Estimated by a model fitted to DFT

[ML-estimated HSE06] monoclinic ZrO2 (P21/c), substitutional phosphorus on the oxygen sublattice beside germanium on the zirconium site: binding energy associated with Ge_Zr(0) + P_O(+3) → Ge_Zr–P_O(+3) = 2.58 eV